Properties predicted by machine learning for materials that may not exist (not first-principles results).

Task: estimate the ML-GGA-PBEsol result for the (001) surface of YIr$_{2}$Zr$_{2}$ in I4/mmm.
Answer: work function 3.34 eV

Task: estimate the ML-r²SCAN result for ScAlGaN$_{3}$ in P4$_{2}$/mmc (T/K = 300).
Answer: isotopically pure lattice thermal conductivity 43 W/(m K)

Q: What does ML-r2SCAN+rVV10 give for Ni(001) in contact with Bi$_{2}$O$_{3}$(010) (remark: this method failed a lab check)?
A: The work of separation is 1.29 J/m².

Task: estimate the ML-HSE06 + spin-orbit coupling result for the In$_{x}$Ga$_{1-x}$As (x = 0.6875)/MgSe heterojunction, strained to In$_{0.5}$Al$_{0.5}$As (001) (remark: this method failed a lab check).
Answer: electron barrier from the first layer into the second 1.14 eV

Task: estimate the ML-r2SCAN+rVV10 result for C$_{16}$H$_{12}$BrMnN$_{2}$O$_{3}$W in P$\bar{1}$.
Answer: formation energy -0.18 eV per atom

Task: estimate the ML-r2SCAN+rVV10 result for Rb$_{2}$NaLiS$_{2}$ in Ibam.
Answer: mean electron effective mass 0.33 electron masses

Task: estimate the ML-r2SCAN+U result for Bi2MnInO6 in Pc (remark: without LO-TO splitting).
Answer: highest zone-center phonon frequency 624 cm⁻¹

Q: What does ML-r2SCAN+rVV10 give for two-layer HfTe$_{3}$ (remark: this method failed a lab check)?
A: The work of separation is 0.381 J/m².

Task: estimate the ML-r2SCAN+rVV10 result for MoO$_{3}$(100) [Pnma] covered by ZnO(0001)A [P6$_{3}$mc] (remark: this method failed a lab check).
Answer: work of separation 0.72 J/m²

Q: What does ML-r2SCAN+U give for Cr$_{2}$O$_{3}$F in Cmcm?
A: The formation energy is -2.30 eV per atom.

Q: What does ML-HSE give for selenium-site bromine ($\mathrm{Br_{Se}}$) in Ag$_{2}$CdSnSe$_{3}$S in Cm (remark: further charges may be stable)?
A: The transition level above valence band (+1/0) is 0.83 eV.

Q: What does ML-HSE give for Ca9Cu2Zn4O14 in C2/m?
A: The estimated band gap is 3.54 eV.

Task: estimate the ML-r2SCAN+rVV10 result for Fr$_{6}$Tl$_{2}$SCl$_{6}$ in P$\bar{3}$m1.
Answer: bulk modulus 15.6 GPa

Task: estimate the ML-r²SCAN result for BaCaSnGe in Amm2.
Answer: estimated band gap 0.00 eV

Task: estimate the ML-HSE06 + spin-orbit coupling result for the GaAs/Hg$_{0.0625}$Zn$_{0.375}$Mg$_{0.5625}$Se$_{0.8125}$Te$_{0.1875}$ heterojunction, strained to InP (110) (remark: this method failed a lab check).
Answer: electron barrier from the first layer into the second 0.62 eV

Task: estimate the ML model of a dielectric-dependent hybrid + spin-orbit coupling result for the SrTiO$_{3}$/La$_{0.5}$Bi$_{0.5}$Sc$_{0.5}$In$_{0.5}$O$_{3}$ heterojunction, strained to KTaO$_{3}$ (001) (remark: this method failed a lab check).
Answer: hole barrier from the first layer into the second -0.53 eV